Estimated by a model fitted to DFT

| compound | symmetry | system | method | result |
|---|---|---|---|---|
| sinoite (Si2N2O) | - | one Ti atom in place of a host Si atom immediately neighbouring Li substituting for Si | ML-HSE06 | binding energy (positive if they attract) (Li_Si(-3) + Ti_Si(-1) → Li_Si–Ti_Si(-4)) -1.61 eV |
| diamond cubic Si | Fd-3m | P on the Si site next to an extra, interstitial Fe atom | estimated HSE06 | binding energy (positive if they attract) (P_Si(+1) + Fe_i(+1) → P_Si–Fe_i(+2)) -0.47 eV |
| β-Si3N4 | - | complex of Fe substituting for Si and Sn at a Si site | ML-estimated HSE06 | binding energy (positive if they attract) (Fermi level at the valence band's top) 0.12 eV |
| α-quartz SiO2 | P3221 | P occupying one Si site immediately neighbouring a single Ag atom replacing Si | surrogate HSE06 | binding energy in the neutral charge state 6.36 eV |
| bixbyite In2O3 | Ia-3 | Mg on In's site next to Sr on In's site | estimated HSE06 | binding energy of the complex formed via Mg_In(0) + Sr_In(+1) → Mg_In–Sr_In(+1) 1.23 eV |
| zinc-blende ZnSe | - | complex of S at a Se site and a H_i interstitial | ML-HSE06 | binding energy (positive if they attract) (between neutral defects) 0.23 eV |
| 2H-WSe2 | P63/mmc | Re on W's site next to interstitial Co | surrogate HSE06 | complex binding energy, Re_W(0) + Co_i(+1) → Re_W–Co_i(+1) 0.03 eV |
| monoclinic HfO2 | - | vacant O site adjacent to a single Mn atom replacing Hf | surrogate HSE06 | binding energy (attraction positive) for Mn_Hf(0) + v_O(+2) → Mn_Hf–v_O(+2) 0.47 eV |
| HfSiO4 | I41/amd | complex of indium in place of one silicon atom and magnesium substituting for silicon | ML-predicted HSE06 | fixed-charge binding energy (q = 0) 0.86 eV |
| litharge-type SnO | - | gallium at an oxygen site paired with interstitial carbon | estimated HSE06 | reaction energy gain for Ga_O(+1) + C_i(0) → Ga_O–C_i(+1) 1.46 eV |
| zinc-blende GaAs | F-43m | Mo_Ga substitutional defect adjacent to the Lu_Ga substitutional defect | surrogate HSE06 | binding energy evaluated at mid-gap 0.11 eV |
| wurtzite GaN | P63mc | Y-on-Ga substitution adjacent to In on the Ga sublattice | ML-predicted HSE06 | binding energy for E_F pinned at mid-gap -0.05 eV |
| cassiterite (SnO2) | - | nearest-neighbour configuration of the Cl_O substitutional defect and the Nb-on-Sn substitution | ML-predicted HSE06 | binding energy (positive if they attract) (Fermi level at the valence band's top) -0.48 eV |
| tetragonal SrTiO3 | I4/mcm | empty Sr lattice site in the first coordination shell of substitutional Li on the Sr site | estimated HSE06 | binding energy (positive if they attract) (Li_Sr(-1) + v_Sr(-2) → Li_Sr–v_Sr(-3)) -0.13 eV |
| alpha-Al2O3 | R-3c | C_i-H_i complex | ML-estimated HSE06 | association energy for C_i(0) + H_i(+1) → C_i–H_i(+1) 1.36 eV |
| β-Ga2O3 | C2/m | nearest-neighbour pair of Na occupying one Ga site and Mg substituting for Ga | ML-estimated HSE06 | pair binding energy (Mg_Ga(-1) + Na_Ga(-2) → Mg_Ga–Na_Ga(-3)) -0.87 eV |
| 4H-SiC | P63mc | Pd_C-Cu_i complex | surrogate HSE06 | stabilization energy of the pair in Pd_C(-1) + Cu_i(+1) → Pd_C–Cu_i(0) 1.3 eV |
| monoclinic ZrO2 | - | Ga occupying one O site adjacent to the Mn interstitial | ML-predicted HSE06 | reaction energy gain for Ga_O(-1) + Mn_i(0) → Ga_O–Mn_i(-1) 0.99 eV |
| ZrSiO4 | I41/amd | one Mn atom in an interstitial position directly beside Co at an interstitial site | surrogate HSE06 | binding energy for Co_i(-1) + Mn_i(0) → Co_i–Mn_i(-1) 0.86 eV |
| Hf0.5Zr0.5O2 in hafnia's polar orthorhombic form, with Hf and Zr in alternate (001) planes | - | Ga on Hf's site next to Li on Hf's site | ML-predicted HSE06 | reaction energy gain for Ga_Hf(-1) + Li_Hf(-3) → Ga_Hf–Li_Hf(-4) -0.18 eV |
| wurtzite BeO | P63mc | Cl on O's site next to Zr on Be's site | surrogate HSE06 | stabilization energy of the pair in Cl_O(+1) + Zr_Be(+2) → Cl_O–Zr_Be(+3) -1.12 eV |
| wurtzite AlN | - | Zr substituting for Al beside a Mn_Al substitution | ML-estimated HSE06 | binding energy of the pair in charge state 0 0.76 eV |
| zinc-blende GaP | - | Be on Ga's site next to Ge on Ga's site | surrogate HSE06 | neutral binding energy 2.59 eV |
| diamond-cubic Ge | Fd-3m | K-on-Ge substitution adjacent to the Ga_Ge substitutional defect | ML-estimated HSE06 | energy released by the reaction Ga_Ge(-1) + K_Ge(0) → Ga_Ge–K_Ge(-1) 0.64 eV |